Estimates, from a fitted model

# ML-estimated total thermal conductivity [W/m·K]; ML-estimated average volume per atom [Å³/atom]; ML-estimated Debye temperature [K]
In2Ag4Te4S | 0.321 30 144
Rb2TlSe6As3 | 0.57 30 149
Ba3Ga2As4 | 1.17 30 225
Ca4GdGa3O10 | 2.45 13.8 444
Sr2Al2Se5 | 0.91 27 232
TlHf3AlTe2Se6 | 0.72 28 171
ClF5 | 1.09 15.0 184
In3Ge2S2 | 1.31 25 234
Eu5Al2Sb6 | 1.25 32 196
Nb2PtS6 | 14.2 19.0 263
Sc0.42Yb1.58Si2O7 | 3.88 12.3 517
Ta2Pd0.94Ni0.06S6 | 12.3 19.4 241
LaCoSeO | 2.55 18.2 257
BaH4SO6 [C2/c] | 1.14 11.4 291
EuMg(SiO3)2 [#148] | 4.25 11.9 541
AuFeO2 | 8.2 12.3 323
Y4Co4Bi [#55] | 2.93 21 254
Tb2Zr2O7 | 1.95 13.2 521
LiTlO [#62] | 2.36 16.6 173
Ga9Sb5P4 | 9.2 24 329
Na2ZrTeO6 | 3.73 11.9 577
Nd4Er6W2S3O18 | 1.67 14.7 358
RbSe | 0.84 40 150
LiAgSO4 | 1.15 12.3 307
K0.8Li0.2F | 3.07 16.8 355
Li7Sb3S11 | 2.21 21 277
ErPd0.8Pt0.2Sb | 2.05 23 265
LaTbO3 | 2.17 15.4 399
KLi9Te5 | 2.38 24 260
CePH5NO4F | 1.88 10.1 397
Ba1.14La0.001F1.86 | 8.6 21 252
Ba(FeTe3)4 | 1.12 26 225